Estimates from a network trained on simulations for possibly hypothetical materials:

formula & symmetry & functional & hole effective mass m_h* in the (001) plane [m_0] \\
\hline
tetragonal cadmium beryllium sulfide (CdBeS₂) & P4̄m2 & ML-r²SCAN & 0.7 \\
hexagonal sodium platinum selenide (NaPt₂Se₃) & P6₃mc & ML-r²SCAN & 2.5 \\
rhombohedral Zn₃SeO₆ & R3̄ & ML-r²SCAN & 2.7 \\
trigonal strontium cobalt niobium oxide (Sr₃CoNb₂O₉) & P3̄m1 & ML-r2SCAN+U & 3 \\
KCaLaCl6 & P-31c & ML-r2SCAN+rVV10 & 15 \\
rhombohedral GaAl(BiO₃)₂ & R3̄ & ML-r²SCAN & 1.8 \\
rhombohedral thallium indium molybdenum fluoride (TlIn₂MoF₆) & R3̄ & ML-r²SCAN & 2.9 \\
tetragonal calcium bismuth niobium oxide (CaBi₂Nb₂O₉) & I4/mmm & ML-r²SCAN & 1.5 \\
tetragonal YBi₃Se₂O₄ & P4/m & ML-r2SCAN+rVV10 & 0.7 \\
rhombohedral strontium calcium iron oxide (SrCaFe₄O₈) & R3m & ML-r²SCAN & 2.8 \\
trigonal InBTeO₆ & P3̄1c & ML-r²SCAN & 10 \\
trigonal radium magnesium oxide (RaMg₂O₃) & P3̄m1 & ML-r2SCAN+rVV10 & 1.6 \\